Estimated by a model fitted to DFT

* Ba2NF(10-14)/copper germanium selenide (010): ML-r²SCAN+rVV10 work of separation 1.19 J/m²
* Fd-3m Ti2C(111) on Pbcn W2C(101): ML-r²SCAN+rVV10 work of separation 5.14 J/m²
* Pm-3m HoRh(100) on I4/mcm SrS2(001): ML-r²SCAN+rVV10 (remark: this method failed a lab check: work of separation) work of separation 2.96 J/m²
* Pt3Si(110)/NbRh3(110): ML-r²SCAN+rVV10 work of separation 4.41 J/m²
* P212121 Ag2GeO3(001) on I4/mmm Na2HgO2(110): ML-r²SCAN+rVV10 work of separation 0.91 J/m²
* cubic cadmium sulfide (110)/titanium trisulfide (001): ML-r²SCAN+rVV10 work of separation 0.27 J/m²
* nickel(111)/vanadium nitride (001): ML-r²SCAN+rVV10 (remark: this method has passed no lab check, and failed one on pairs that react) work of separation 2.84 J/m²
* tantalum(110)/yttrium niobate (010): ML-r²SCAN+rVV10 (remark: this method failed a lab check: work of separation) work of separation 1.75 J/m²
* titanium digermanide (001)/TaRu(110): ML-r²SCAN+rVV10 work of separation 3.92 J/m²
* molybdenum monocarbide (10-10)/barium zinc fluoride (010): ML-r²SCAN+rVV10 (remark: this method failed a lab check: work of separation) work of separation 0.44 J/m²
* I4/mmm Gd2BiO2(103) on Cmcm NbB(010): ML-r²SCAN+rVV10 work of separation 2.62 J/m²
* Ca2AsI(10-14)/palladium sulfide (001): ML-r²SCAN+rVV10 work of separation 1.23 J/m²